At the ML-DFT (r2SCAN) level, the (001) surface of Nb-W-Ir compound Nb₈W₅Ir₃ in Amm2, no. 38 shows a surface energy of 2.81 J m⁻².
According to ML-DFT (r2SCAN), the (112̄0) surface of indium vanadium nitride In₃V₄N₇ in P3m1, no. 156 has a surface energy of 1.26 J m⁻².
At the ML-DFT (r2SCAN) level, the Mg₆Ge₉Sb₁₆(001) surface in P4̄2m, no. 111 shows a surface energy of 0.50 J m⁻².
At the ML-DFT (r2SCAN) level, the K₂SiN₂(021) surface in Ibam, no. 72 shows a surface energy of 0.46 J m⁻².
At the ML-DFT (r2SCAN) level, the (001) surface of niobium nitride Nb₆N₅ in C2/m, no. 12 shows a surface energy of 2.31 J m⁻².
According to ML-DFT (r2SCAN), the (100) surface of lithium scandium rhodium oxide Li₃ScRh₂O₆ in C2/m, no. 12 has a surface energy of 1.17 J m⁻².
At the ML-r2SCAN+rVV10 level, the (102) surface of LuAcS3 in Pnma shows a surface energy of 0.95 J m⁻².
At the ML-DFT (r2SCAN) level, the (013) surface of Ba3GaF9 in Pnma shows a surface energy of 0.46 J m⁻².